Estimated by a model fitted to DFT

- cubic zirconium nitride (100)/cubic magnesium stannide (110) interface: ML-predicted r2SCAN+rVV10 (remark: this method failed a lab check: work of separation) work of separation 1.2 J/m²
- fcc gold(100)/tetragonal Cs2HgO2(001) interface: ML-predicted r2SCAN+rVV10 (remark: this method failed a lab check: work of separation) work of separation 0.4 J/m²
- P-3m1 La2O3(0001) on Fm-3m Li2Te(111): ML-predicted r2SCAN+rVV10 work of separation 0.7 J/m²
- Fd-3m NdMg2(100) on I-42m Cu2HgSiTe4(001): ML-predicted r2SCAN+rVV10 (remark: this method failed a lab check: work of separation) work of separation 2.1 J/m²
- C49 zirconium disilicide (021)/hcp osmium(0001) interface: ML-predicted r2SCAN+rVV10 work of separation 4.5 J/m²
- tin(100)/bismuth oxide (−101): ML-predicted r2SCAN+rVV10 (remark: this method failed a lab check: a work of adhesion's change between two substrates) work of separation 0.6 J/m²
- tetragonal AlGaAs2(100) [zincblende (110)]/scheelite-type SrZnF4(001) interface: ML-predicted r2SCAN+rVV10 work of separation 1.2 J/m²
- trirutile magnesium bismuthate (100)/tetragonal barium trisulfide (001) interface: ML-predicted r2SCAN+rVV10 work of separation 1.6 J/m²
- cubic cobalt chromite (100)/cubic germanium(100) interface: ML-predicted r2SCAN+rVV10 work of separation 2.1 J/m²
- tetragonal hafnium dihydride (101)/hexagonal niobium disilicide (10-10) interface: ML-predicted r2SCAN+rVV10 work of separation 2.6 J/m²
- cubic TmAu(110)/hexagonal BaAgP(10-10) interface: ML-predicted r2SCAN+rVV10 (remark: this method failed a lab check: work of separation) work of separation 1.3 J/m²
- orthorhombic iron diselenide (001)/orthorhombic calcium orthostannate (010) interface: ML-predicted r2SCAN+rVV10 work of separation 1.3 J/m²